* triclinic ZnGaSiN₃ [P1̄], Ga-on-Si antisite defect: ML-HSE06 hybrid DFT (remark: further charges may be stable) acceptor level (−/0) above E_v 0.48 eV
* rhombohedral Li₇TaO₆ [R3], substitutional Fe impurity at the Li site: ML-DD-RSH-CAM (remark: further charges may be stable) acceptor level (−/0) above E_v 7.61 eV
* tetragonal MgBeSn₂P₄ [I4̄], native P interstitial: ML-HSE06 hybrid DFT (remark: further charges may be stable) acceptor level (−/0) above E_v 1.24 eV
* tetragonal ZnAl₂SnP₄ [I4̄2m], vacancy on the P sublattice: ML-DD-RSH-CAM (remark: further charges may be stable) acceptor level (−/0) above E_v 1.61 eV
* tetragonal CaMg₃SiN₄ [I4₁/a], substitutional Al impurity at the Si site: ML-r²SCAN with HSE06 band edges (remark: further charges may be stable) acceptor level (−/0) above E_v 0.70 eV
* cubic indium sesquioxide [Ia3̄], substitutional Cr impurity at the In site: ML-PBE0 (remark: further charges may be stable) acceptor level (−/0) above E_v 3.26 eV
* monoclinic In₃AsSe₃ [Cm], substitutional N impurity at the Se site: ML-HSE06 hybrid DFT (remark: further charges may be stable) acceptor level (−/0) above E_v 0.26 eV
* SiSnO4 [Cmcm], F on O's site: ML-HSE06 hybrid DFT (remark: further charges may be stable) acceptor level (−/0) above E_v 4.04 eV
* rhombohedral MgZnSeS [R3m], vacancy on the S sublattice: ML-r²SCAN with HSE06 band edges (remark: further charges may be stable) acceptor level (−/0) above E_v 2.95 eV
* tetragonal Tl₂In₄Ga₄Te₁₉ [P4̄], substitutional Mg impurity at the In site: ML-DD-RSH-CAM (remark: further charges may be stable) acceptor level (−/0) above E_v 0.05 eV
* tetragonal Al₂GeSe [I4̄2d], substitutional N impurity at the Se site: ML-r²SCAN with HSE06 band edges (remark: further charges may be stable) acceptor level (−/0) above E_v 0.04 eV
* TlAg3HfTe4 [P-43m], Hf vacancy: ML-r²SCAN+rVV10 with HSE06 band edges (remark: further charges may be stable) acceptor level (−/0) above E_v 0.69 eV
* orthorhombic Zn₂AlO₂N [Cmc2₁], substitutional Li impurity at the Zn site: ML-HSE06 hybrid DFT (remark: further charges may be stable) acceptor level (−/0) above E_v 1.31 eV
* orthorhombic W₂O₃(PO₄)₂ [Pnma], substitutional Ta impurity at the W site: ML-r²SCAN with HSE06 band edges (remark: further charges may be stable) acceptor level (−/0) above E_v 1.73 eV
* Ga4SbAs3 [P-43m], interstitial As: ML-r²SCAN+rVV10 with HSE06 band edges (remark: further charges may be stable) acceptor level (−/0) above E_v 0.60 eV
* tetragonal Li₂ZnSnTe₄ [I4̄], substitutional As impurity at the Te site: ML-DD-RSH-CAM (remark: further charges may be stable) acceptor level (−/0) above E_v 0.91 eV